Machine-learned estimates follow: all values approximate what the named method would give, and none is a calculation or measurement. Some random noise has been added.

Note that the ML-predicted r2SCAN+rVV10 relaxed separation energy per unit area for the In(101)/B-ended TaB2(0001) (aluminium diboride structure) boundary decorated with an amount of Mn equivalent to 0.88 ML (remark: this method has passed no lab check, and failed one on pairs that react) is 3.2 J/m².
Modelling rutile-type TiO2(100) coated with Ir(001), with B impurities at 2.5e14 cm⁻² at the boundary (remark: this method failed a lab check: a work of adhesion's change between two substrates) with ML-predicted r2SCAN+rVV10, one finds that the relaxed interfacial work of separation is about 1.0 J/m2.
At the ML-predicted r2SCAN+rVV10 level, the relaxed work of separation (cost per unit area of detaching the film, with the impurity on the more favourable face) for the TiAl(101)-on-polar orthorhombic hafnia-type HfO2(210) interface carrying 0.81 ML of Mn (remark: this method failed a lab check: a work of adhesion's change between two substrates) is about 2.26 J/m2.
The relaxed work of separation for the W(110)/Hf-ended orthorhombic perovskite-type SrHfO3(101) interface after the addition of O at an areal density of 12.1 nm^-2 (remark: this method failed a lab check: a work of adhesion's change between two substrates), according to ML-predicted r2SCAN+rVV10, is 1.3 J/m2.
Here the work of separation (relaxed separated slabs minus the joined interface, per unit area, with the impurity on its preferred side) for the Ru(0001)/B-ended aluminium diboride-type ZrB2(0001) junction incorporating 6.4e14 atoms/cm² of P (remark: not checked against measurements) is given by ML-predicted r2SCAN as 2.1 J/m².
Entry for Si-ended A15-type V3Si(111) coated with Ag(001), with 2.6e14 Ti atoms per square centimetre at the boundary (remark: this method has passed no lab check, and failed one on pairs that react): ML-predicted r2SCAN+rVV10 work of separation (relaxed separated slabs minus the joined interface, per unit area, with the impurity on its preferred side) = about 2.8 J/m2.
ML-predicted r2SCAN interfacial work of separation for a layer of Ta(110) on a substrate of rhombohedral trifluoride-type AlF3(10-10) with 7.5e14 atoms/cm² of Cr sandwiched between them (remark: not checked against measurements): 1.0 J/m².
With ML-predicted r2SCAN, the relaxed work of adhesion for the interface between Ni(001) and HfO2(-111) (baddeleyite structure) containing H at a coverage of 1/4 ML (remark: not checked against measurements) is 0.97 J/m2.
Note on Na(110) bonded to ZrO2(101) (tetragonal zirconia structure) with 3.5 atoms of C per square nanometre in between (remark: not checked against measurements): relaxed separation energy per unit area with ML-predicted r2SCAN is about 0.7 J/m2.
[ML-predicted r2SCAN] The work of separation (relaxed, with the impurity staying on whichever surface gives the lower energy) for the Ag(001)/bixbyite-type Sc2O3(110) boundary decorated with H at 2.9 atoms per nm² (remark: not checked against measurements) is 0.7 J/m2.
For the relaxed film-substrate work of separation for ZnO(10-10) (wurtzite structure) coated with Ir(111), with 6.0e14 H atoms per square centimetre at the boundary (remark: not checked against measurements), the ML-predicted r2SCAN value is about 1.2 J/m2.
The relaxed interfacial work of separation for the interface between Ta(110) and In2O3(110) (bixbyite structure) containing 13.8 atoms of H per square nanometre (remark: this method failed a lab check: a work of adhesion's change between two substrates), according to ML-predicted r2SCAN+rVV10, is 1.7 J/m2.
What does ML-predicted r2SCAN+rVV10 give for the interfacial work of separation (both surfaces relaxed, impurity retained by the one that binds it more strongly) of the Au(111)/TiSi2(111) (C49 structure) interface after the addition of F at 1.00 monolayer coverage (remark: this method has passed no lab check, and failed one on pairs that react)? 0.4 J/m2.
Estimated relaxed work of separation for Mg(0001) bonded to rock salt-type NbC(001) with a sheet density of 1.2e15 Cr atoms per cm² in between (remark: this method has passed no lab check, and failed one on pairs that react) (ML-predicted r2SCAN+rVV10): 2.6 J/m2.
System: TiN(001) deposited over 1/3 ML of S on ζ-Fe2N-type Mo2C(111) (remark: not checked against measurements); functional: ML-predicted r2SCAN; interfacial work of separation (both surfaces relaxed, impurity retained by the one that binds it more strongly): 0.7 J/m².
The ML-predicted r2SCAN+rVV10 value of the interfacial work of separation for an interface holding 4.6e14 atoms/cm² of N between Tl(0001) and PtCoO2(11-20) (delafossite structure) (remark: this method has passed no lab check, and failed one on pairs that react) is 1.3 J/m².
